Note: every value here is a machine-learned estimate of the named method's result; none was calculated or measured. Some random noise has been added.

If you need the segregation energy (energy change on moving the dopant from inside the semiconductor to its most stable interface site) for substitutional P on the Si site at the interface between calcium and SiGe(001) (remark: an idealized interface), ML-r2SCAN meta-GGA gives -0.5 eV.
Using ML-HSE06 hybrid DFT, we find that the pair binding energy for neutral pair from neutral constituents (energy released on pairing) for Sn on the In site complexed with an interstitial vanadium atom in ZB indium(III) phosphide is 0.5 eV.
The short answer is that the ML-r2SCAN meta-GGA dopant segregation energy for a single Ru interstitial at the buried interface of Ni2In3 (relaxed from COD 1538148)-covered silicon(001) (remark: an idealized interface) is about -1.89 eV.
The E$_{b}$ (> 0 is attractive) for neutral pair from neutral constituents that ML-HSE06 hybrid DFT assigns to the $\mathrm{Sr_{La}}$-$\mathrm{Pd_{i}}$ complex in hexagonal lanthanum oxide is 4.0 eV.
Here the relaxed interfacial work of separation for Ti-terminated Ti2AlC(0001) coated with calcium(111), with 1.2e15 F atoms per square centimetre at the boundary (remark: not checked against measurements) is given by ML-r2SCAN meta-GGA as 0.7 J/m².
As for a pair made of a scandium-for-indium substitution and a tellurium-for-phosphorus substitution in InP, the binding energy Eb (energy cost of separating the pair) for neutral pair from neutral constituents with ML-HSE06 hybrid DFT comes out at about 0.4 eV.
Here the association energy for neutral pair from neutral constituents (positive = bound) for Y on Ge's site next to Zn on Si's site in zinc-blende SiGe (F-43m, an ordered alloy) is given by ML-HSE06 hybrid DFT as 1.56 eV.
Within the ML-HSE06 hybrid DFT approximation, the binding energy of the complex (neutral defects, isolated defects minus complex) for a sulfur–tantalum defect pair (S_i–Ta_i) in zinc-blende GaSb takes the value 1.00 eV.
In the case of palladium(001) on C-terminated tungsten carbide (0001) with an amount of H equivalent to 1/3 ML trapped beneath the film (remark: this method has passed no lab check, and failed one on pairs that react), the separation energy per unit area (after relaxation, impurity kept on the side that minimizes the energy) from ML-r2SCAN+rVV10 is 3.4 J/m².
ML-HSE06 hybrid DFT predicts the E<sub>b</sub> for neutral pair from neutral constituents (energy cost of separating the pair) for Hf on Si's site next to Re on Si's site in zinc-blende SiGe (F-43m, an ordered alloy) to be 0.33 eV.
Evaluating the solute segregation energy (energy with the dopant at its preferred interface site less that with it in the semiconductor) for a single N interstitial at the interface that SiGe(001) forms with amorphous La0.9Ga0.1O1.5 (remark: an idealized interface; a learned potential made the glass) with ML-r2SCAN meta-GGA gives -1.7 eV.
What does ML-r2SCAN meta-GGA give for the segregation energy (best interface site versus semiconductor bulk, negative values favour pile-up) of an extra Ta atom between lattice sites placed at the Gd5Si3 (relaxed from COD 1533596)-on-germanium(111) interface (remark: an idealized interface)? -3.6 eV.
Within the ML-HSE06 hybrid DFT approximation, the complex binding energy (positive means attraction) for neutral defects for Bi on Sn's site next to interstitial Zr in rutile SnO2 (P42/mnm) takes the value about 1.8 eV.
With the ML-r2SCAN meta-GGA functional, the interface segregation energy for the bismuth (arsenic type)/silicon(111) interface with interstitial Sc (remark: an idealized interface) works out to about -1.59 eV.
For a system consisting of In substituting for Si at the buried interface of titanium diboride-covered silicon(111) (remark: an idealized interface), the ML-r2SCAN meta-GGA solute segregation energy (energy with the dopant at its preferred interface site less that with it in the semiconductor) is -1.29 eV.
ML-r2SCAN meta-GGA | gallium(010) in contact with yttrium oxide (110) across an interface containing 8.8e14 atoms/cm² of Zr (remark: not checked against measurements) | relaxed interfacial work of separation | 1.5 J/m²
Next is a layer of rhodium(111) on a substrate of lithium carbonate (001) with H at an areal density of 6.1 nm^-2 sandwiched between them (remark: not checked against measurements), where ML-r2SCAN meta-GGA puts the impurity-modified work of separation at 0.1 J/m².
